Read every value below as a machine-learned estimate of what the stated method would give, not as a calculation or measurement. Some random noise has been added.

Entry for a single Mg atom replacing Si at an interface site in the LaOs2/Si(111) stack (remark: an idealized interface): surrogate r2SCAN interfacial segregation energy (energy at the preferred interface site, taking the semiconductor interior as zero) = -2.60 eV.
In this work, the interface segregation energy for a single Co interstitial at the junction of La5Si3 and Si(001) (remark: an idealized interface) at the surrogate r2SCAN level is -2.2 eV.
Method: surrogate r2SCAN; property: best-site segregation energy (interface minus semiconductor interior); structure: the Hf5Si3 (Mn5Si3 type)/SiGe(110) heterointerface hosting a single Ta interstitial (remark: an idealized interface); value: -1.8 eV.
At the surrogate r2SCAN level, the solute segregation energy (energy with the dopant at its preferred interface site less that with it in the semiconductor) for Zn occupying one Si site located at the Si(111)/VGe2 boundary (remark: an idealized interface) is -1.98 eV.
Next is the Cr_i defect at the interface of BaGe (relaxed from COD 2311050) on Si(001) (remark: an idealized interface), where surrogate r2SCAN puts the segregation energy at about -1.84 eV.
The surrogate r2SCAN functional places the best-site segregation energy for a substitutional Se atom where TiRu meets Si(001) (remark: an idealized interface) at -1.8 eV.
We report the surrogate r2SCAN bulk-to-interface transfer energy (dopant energy at the best interface site minus that in the semiconductor) for interstitial Zr at an interface site in the YGe/Si(110) stack (remark: an idealized interface) as -2.0 eV.
The value we adopt for the surrogate r2SCAN bulk-to-interface segregation energy of Te on the Si sublattice located at the Si(110)/RhO2 boundary (remark: an idealized interface) is -3.5 eV.
Based on surrogate r2SCAN, the bulk-to-interface segregation energy for the Y2Au (relaxed from COD 2018284)/Ge(001) heterointerface hosting Ta at an interstitial site (remark: an idealized interface) is estimated at about -2.6 eV.
